| formula | theory | interfacial energy [J/m2] |
|---|---|---|
| TaB2 on top of α-Ga2O3(0001) | ML-r2SCAN | 0.29 |
| Nb6C5 on top of c-BN(001) | ML-r2SCAN | 4.46 |
| Sc5Pb3 on top of BP(110) | ML-r2SCAN | 0.17 |
| Mg2La on H-terminated diamond(111) | ML-r2SCAN | -0.18 |
| V3Sn on top of GaN(0001) | ML-r2SCAN | 0.75 |
| EuSi2 on top of AlGaN2(000-1) | ML-r2SCAN | 0.76 |
| Zr2Pd on top of H-terminated diamond(110) | ML-r2SCAN | 0.69 |
| Zr2Cu on 3C-SiC(110) | ML-r2SCAN | 1.13 |
| PdSb on top of diamond(100) | ML-r2SCAN | 4.51 |
| Rh2P on GaAs(110) | ML-r2SCAN | 0.97 |
| YSi on diamond(001) | ML-r2SCAN | 3.69 |
| ZrNi2Ga on top of GaSb(100) | ML-r2SCAN | 0.52 |
| Hf2Si on InAlAs2(001) | ML-r2SCAN | 0.51 |
| ZrC on ZnSe(001) | ML-r2SCAN | -0.09 |
| Nb3Pt on AlGaSb2(001) | ML-r2SCAN | 0.77 |
| InBi on top of Si(100) | ML-r2SCAN | 0.69 |
| RuO2 on top of c-BN(001) | ML-r2SCAN | -1.60 |
| ScIr2 on top of AlAs(001) | ML-r2SCAN | 0.49 |
| CuTe on GaN(10-10) | ML-r2SCAN | 1.57 |
| PdAs2 on top of InAs(100) | ML-r2SCAN | 0.90 |
| Ti2Ga on top of AlGaAs2(001) | ML-r2SCAN | 0.44 |
| VB2 on top of In2AsP(110) | ML-r2SCAN | 1.63 |
| TaB2 on top of Si(110), with interfacial F | ML-r2SCAN | 0.12 |
| ZrNi on InAlAs2(110) | ML-r2SCAN | 0.04 |